At the ML-r2SCAN+rVV10 level, glassy (ZnO)0.681(ZrO2)0.22(B2O3)0.099 (remark: a learned potential made the glass) shows a formation energy of -2.28 eV/atom.
At the ML model of a learned potential level, glassy Sb9Te19Se72 (at.%) shows a density of 4.77 g/cm³.
At the ML-r2SCAN meta-GGA level, a neutral vacant Nd site in Nd6Ir5 (Immm) (Nd-rich conditions) shows a formation energy of 2.87 eV.
At the ML-r2SCAN meta-GGA level, a neutral vacant N site in ZnHf4N5 (R-3m) (N-rich conditions) shows a formation energy of 3.10 eV.
According to ML-r2SCAN meta-GGA, Fe2CuGa (P4/mmm) has a plasma frequency of 5.53 eV.
At the ML-r2SCAN meta-GGA level, glassy Zr12Ge69B19 (at.%) (remark: a learned potential made the glass) shows a density of 5.57 g/cm³.
According to ML-r2SCAN with HSE06's shift, glassy (PbO)0.535(HfO2)0.396(Al2O3)0.07 (remark: a learned potential made the glass; this method failed a lab check) has a predicted Tauc gap of 3.16 eV.
According to ML-r2SCAN+rVV10 with HSE06 band edges, Fddd TiGe2(010) on I-42d SiO2(101) (remark: this method failed a lab check) has an electron barrier of 3.07 eV.
At the ML-r2SCAN+rVV10 level, two-layer Zr5As2S4 (remark: this method failed a lab check) shows a work of separation of 0.378 J/m².
At the ML-r2SCAN+rVV10 level, glassy (SnO2)0.463(MgO)0.317(In2O3)0.152(Ga2O3)0.067 (remark: a learned potential made the glass) shows a density of 5.90 g/cm³.
According to ML-r2SCAN meta-GGA, Y2PtN2 (I4/mmm) has a mean linear thermal expansion at 300 K of 8.1 ppm/K.
According to ML-r2SCAN+rVV10, a film of Bi4Te3(10-14) on BaCu2O2(001) (remark: this method failed a lab check) has a work of separation of 0.85 J/m².
According to ML-r2SCAN meta-GGA, the (010) surface of HfFe2SiC (Cmcm) has a surface energy of 2.36 J/m².
At the ML-r2SCAN meta-GGA level, the (021) surface of Ba2Ce5Ag5Pt2 (Ibam) shows a work function of 2.73 eV.
According to ML-r2SCAN meta-GGA, the (0001) U2MoP2 surface (P-3m1) has a work function of 3.67 eV.
At the ML-r2SCAN meta-GGA level, As (Im-3m) shows a mean linear thermal expansion at 300 K of 19.8 ppm/K.